Estimated by a model fitted to DFT

garnet YAG in Ia-3d, cubic, migration of the S_O–V_O pair, charge state +2 by estimated r²SCAN -> migration barrier 1.9 eV
cubic diamond (carbon), (C_i + La_C) complex by ML-predicted HSE06 -> binding energy of the complex (neutral defects, positive means attraction) 3.94 eV
3C-silicon carbide in F-43m, cubic, (Cu_i + B_C) complex by ML-HSE06 -> binding energy of the complex ((B_C-Cu_i)[+1] formed from B_C[0] + Cu_i[+1], positive means attraction) 0.87 eV
monoclinic zirconia, (Y_Zr + Mg_Zr) complex by surrogate HSE06 -> binding energy of the complex (neutral defects, positive means attraction) 0.94 eV